crystal, space group, method, result
BiSF, No. 62, ML-r2SCAN+rVV10, elastic constant C66 28.9 GPa
C18H12N6NiSe4, P-1, ML-r2SCAN+rVV10 shifted to the HSE06 gap, long-wavelength limit of the optical refractive index n_∞ 2.10